Cr4SnS8 (F-43m), at 300 K / ML-DFT (r2SCAN) / frequency ω at which the normalized cumulative κ<sub>L</sub> reaches 50%: 52 1/cm
Pd<sub>7</sub>PbSb<sub>2</sub>Te<sub>2</sub> (No. 115) / ML-DFT (r2SCAN) / visible light transmittance of a 10 nm film: 28 %